Estimated by a model fitted to DFT

## hexagonal MoC (11-20)/orthorhombic SrCO3 (001) stack
ML-r2SCAN+rVV10 results
remark: this method failed a lab check: work of separation
W_sep: 1.5 J m⁻²

## cubic Mo3Si (110)/monoclinic ZnWO4 (010) stack
ML-r2SCAN+rVV10 results
remark: this method failed a lab check: work of separation
W_sep: 1.7 J m⁻²

## tetragonal BaTe3 (100)/rhombohedral NaErS2 (0001) stack
ML-r2SCAN+rVV10 results
W_sep: 0.3 J m⁻²

## rhombohedral Bi4Se3 (0001)/orthorhombic Al2TiO5 (010) stack
ML-r2SCAN+rVV10 results
remark: this method failed a lab check: work of separation
W_sep: 0.4 J m⁻²

## cubic ErMg (110)/hexagonal NbN (10-10) stack
ML-r2SCAN+rVV10 results
W_sep: 3.3 J m⁻²

## hexagonal Ti2AlC (0001)/cubic AgBr (111) stack
ML-r2SCAN+rVV10 results
remark: this method failed a lab check: work of separation
W_sep: 2.7 J m⁻²

## hexagonal Tc (0001)/cubic GeTe (111) stack
ML-r2SCAN+rVV10 results
remark: this method failed a lab check: work of separation
W_sep: 2.4 J m⁻²

## tetragonal PbTiO3 (100)/tetragonal LaCuOSe (101) stack
ML-r2SCAN+rVV10 results
W_sep: 1.5 J m⁻²

## P63/mcm Sc5Ge3(10-10) on P63/mmc Re(0001)
ML-r2SCAN+rVV10 results
W_sep: 3.9 J m⁻²

## TiSi-terminated Ti5Si3 (0001)/NiAl (110) interface
ML-r2SCAN+rVV10 results
remark: this method has passed no lab check, and failed one on pairs that react
W_sep: 2.8 J m⁻²

## tetragonal NbTe4 (110)/cubic Tl2PtCl6 (110) stack
ML-r2SCAN+rVV10 results
remark: this method failed a lab check: work of separation
W_sep: 0.4 J m⁻²

## tetragonal Cr5B3 (001)/orthorhombic Gd3NbO7 (010) stack
ML-r2SCAN+rVV10 results
remark: this method failed a lab check: work of separation
W_sep: 1.9 J m⁻²